Compound & Space group & Functional & Remark & Result \\
\hline
SbRh3O7 & P42/mnm & ML-r²SCAN & - & shear modulus μ 97 GPa \\
trigonal FeCu2Lu3O9 & P-3m1 & ML-r²SCAN & - & plasma energy 1.35 eV \\
monoclinic MnFeAs2 & P2_1/m & ML-r²SCAN & - & shear modulus μ 53 GPa \\
triclinic RaSc2Se4O12 & P-1 & ML-r²SCAN & without LO-TO splitting & ω_max(Γ) 879 cm^-1 \\